Predictions of a model fitted to DFT for possibly hypothetical materials (not calculations):

ML-r²SCAN+rVV10 predicts that monoclinic N11H14BVF4 (#9) has an effective mass of a hole (m*_h) of 22.5 mₑ. ML-r²SCAN+rVV10 gives rhombohedral Sr2AuAs (#160) an effective mass of a hole (m*_h) of 2.79 mₑ. ML-DFT (r2SCAN) gives triclinic CaBa3Ru2O9 (#1) an effective mass of a hole (m*_h) of 8.7 mₑ. ML-DFT (r2SCAN) predicts that orthorhombic LaYGa2Te6 (#36) has an effective mass of a hole (m*_h) of 0.59 mₑ. ML-r²SCAN+U+rVV10 gives monoclinic Sr3EuN2Cl2 (#8) an effective mass of a hole (m*_h) of 29.4 mₑ. ML-DFT (r2SCAN) gives triclinic ScTiTaO6 (#2) an effective mass of a hole (m*_h) of 2.85 mₑ. ML-DFT (r2SCAN) gives hexagonal Sc3LuBeS7 (#173) an effective mass of a hole (m*_h) of 0.80 mₑ. ML-r²SCAN+U predicts that triclinic Na2CuTiO4 (#2) has an effective mass of a hole (m*_h) of 5.6 mₑ. ML-DFT (r2SCAN) predicts that Tb4Nd2Ag2SO14 (C2/c) has an effective mass of a hole (m*_h) of 5.0 mₑ. ML-r²SCAN+rVV10, averaged at 300 K predicts that monoclinic C2H4N6O2 (#15) has a direction-averaged hole mass of 5.9 mₑ. ML-r²SCAN+rVV10 gives Ba3Zr2S7 (I4/mmm) an effective mass of a hole (m*_h) of 1.33 mₑ. ML-DFT (r2SCAN) predicts that Ca3Cd3GeO8 (R-3m) has an effective mass of a hole (m*_h) of 1.93 mₑ. ML-DFT (r2SCAN) gives triclinic Bi12Ta3ReO28 (#1) an effective mass of a hole (m*_h) of 12.4 mₑ. ML-r²SCAN, averaged at 300 K, over all directions gives trigonal MgHfN2 (#156) a direction-averaged hole mass of 0.90 mₑ. ML-DFT (r2SCAN) gives Hf3Mg2Tl3Ni3Te11 (Pc) an effective mass of a hole (m*_h) of 1.60 mₑ. ML-r²SCAN+U predicts that cubic AgNiF3 (#221) has an effective mass of a hole (m*_h) of 5.5 mₑ. ML-DFT (r2SCAN) predicts that monoclinic TlTa3O8 (#11) has an effective mass of a hole (m*_h) of 3.21 mₑ. ML-DFT (r2SCAN) predicts that RaSbO2F (P21/m) has an effective mass of a hole (m*_h) of 1.69 mₑ. ML-r²SCAN+U predicts that triclinic Ba2V3F12 (#2) has an effective mass of a hole (m*_h) of 16.9 mₑ. ML-DFT (r2SCAN) gives triclinic AgNb2F12 (#2) an effective mass of a hole (m*_h) of 26.4 mₑ. ML-DFT (r2SCAN) gives hexagonal K2GeSi3O9 (#176) an effective mass of a hole (m*_h) of 3.00 mₑ. ML-DFT (r2SCAN) predicts that rhombohedral BeB9N (#166) has an effective mass of a hole (m*_h) of 0.55 mₑ. ML-DFT (r2SCAN) gives rhombohedral ordered K0.5Na0.5GaH4 (#148) an effective mass of a hole (m*_h) of 2.96 mₑ. ML-r²SCAN+rVV10 predicts that tetragonal C7H6N2S3 (#107) has an effective mass of a hole (m*_h) of 4.9 mₑ.